Neural-network predictions for possibly hypothetical materials (not simulated directly)

[ML-r2SCAN+U] CoTaMoO6 [No. 102], at T = 300 K: lattice thermal conductivity κ_pure of isotopically pure material = 4.9 W/(m·K)
[ML-DFT-r2SCAN] InAlSiS4 [No. 23]: bulk modulus B0 = 20.4 GPa